| Crystal | Symmetry | Functional | 33 component of the elastic stiffness tensor in Voigt notation [GPa] |
|---|---|---|---|
| Pd$_{4}$ScY$_{3}$ | Pmmm, No. 47 | ML-r2SCAN | 149 |
| InBe2RhGe2 | Imma | ML-r2SCAN | 175 |
| Mo$_{3}$Nb$_{2}$Ta | R-3, No. 148 | ML-r2SCAN | 361 |
| GaHo$_{3}$MnS$_{7}$ | P6$_{3}$, No. 173 | ML-r2SCAN | 110 |
| As$_{5}$Y$_{4}$Zr | I4/m, No. 87 | ML-r2SCAN | 213 |
| Ba$_{3}$Ge$_{7}$Sn$_{4}$ | C2/m, No. 12 | ML-r2SCAN | 79 |
| F$_{8}$Ni$_{3}$Ru | R-3, No. 148 | ML-r2SCAN | 147 |
| BaGeO2S | Cmcm | ML-r2SCAN | 160 |
| CoNiS$_{4}$Ti | Imma, No. 74 | ML-r2SCAN | 147 |
| Cu$_{4}$NiRh$_{2}$ | I4/mmm, No. 139 | ML-r2SCAN | 262 |
| Ca$_{6}$In$_{6}$O$_{18}$RhY | R-3, No. 148 | ML-r2SCAN | 204 |
| GaGeY$_{2}$ | P2$_{1}$/m, No. 11 | ML-r2SCAN | 148 |
| Co$_{2}$Sm$_{6}$Sn | Immm, No. 71 | ML-r2SCAN | 84 |
| Mn$_{2}$NiO$_{6}$Ti | R3, No. 146 | ML-r²SCAN+U | 263 |
| Rh$_{6}$SiSrZn$_{3}$ | P-6m2, No. 187 | ML-r2SCAN | 237 |
| BaGa$_{4}$La$_{7}$Pt$_{8}$ | P321, No. 150 | ML-r2SCAN | 114 |